Machine-learning estimates, not calculations

crystal; functional; remark; work of separation [J/m²]
I4/mmm Ba2ZrS4(101) on Fm-3m RbBr(100); ML-r2SCAN+rVV10; -; 0.3
rhombohedral NaNO3(0001) on rhombohedral InF3(0001); ML-r2SCAN+rVV10; -; 0.4
cubic SrTl(110) on rhombohedral PdCoO2(0001); ML-r2SCAN+rVV10; -; 3.6
Fddd Sc2Se3(001) on Fm-3m MgS(100); ML-r2SCAN+rVV10; -; 0.5
CrB-type TaB(111) on cubic ScSb(100); ML-r2SCAN+rVV10; -; 2.1
hexagonal Ta5N6(0001) on hexagonal Nb5N6(0001); ML-r2SCAN+rVV10; -; 5.5
Cmcm TiSi2(010) on I4/mmm Sr3Ti2O7(001); ML-r2SCAN+rVV10; this method failed a lab check: work of separation; 1.2
RuAl(110) on top of Li3PO4(010) (lithiophosphate type); ML-r2SCAN+rVV10; this method failed a lab check: a work of adhesion's change between two substrates; 0.8
Fm-3m ScB12(100) on Fd-3m C(100); ML-r2SCAN+rVV10; this method failed a lab check: work of separation; 5.5
P63/mmc Ti2InN(0001) on I4/mmm NbPd3(112); ML-r2SCAN+rVV10; -; 4.7
P63/mmc CuScO2(11-20) on F-43m GaP(100); ML-r2SCAN+rVV10; -; 1.4
monoclinic NbAs2(10-1) on tetragonal TiSb2(101); ML-r2SCAN+rVV10; -; 1.7
C49 ZrSi2(010) on anti-ThCr2Si2-type La2BiO2(101); ML-r2SCAN+rVV10; -; 1.9
cubic YMg(100) on orthorhombic perovskite SrNbO3(010); ML-r2SCAN+rVV10; -; 2
kesterite-type Cu2ZnSnS4(001) on orthorhombic Na2S5(011); ML-r2SCAN+rVV10; -; 0.5
rhombohedral Bi2Te2S(0001) on cubic ZrO2(111); ML-r2SCAN+rVV10; -; 0.3
hexagonal Ti(0001) on rhombohedral PdCoO2(0001); ML-r2SCAN+rVV10; -; 7.8
antifluorite Na2Te(110) on monoclinic ScTaO4(110); ML-r2SCAN+rVV10; -; 0.8
tetragonal MoO2(101) on orthorhombic PtF4(100); ML-r2SCAN+rVV10; this method failed a lab check: work of separation; 2.9
cubic ScB12(110) on rhombohedral RbDyO2(10-14); ML-r2SCAN+rVV10; this method failed a lab check: work of separation; 1.7
cubic HfB12(111) on cubic TmMg(100); ML-r2SCAN+rVV10; -; 4.6
Pm-3m YbHg(100) on Fd-3m C(100); ML-r2SCAN+rVV10; this method failed a lab check: work of separation; 3.4
Fm-3m Cu(111) on P42/mnm FeF2(001); ML-r2SCAN+rVV10; this method failed a lab check: work of separation; 1.2
cubic BaZrO3(110) on γ-Mg2GeO4(110); ML-r2SCAN+rVV10; -; 3.2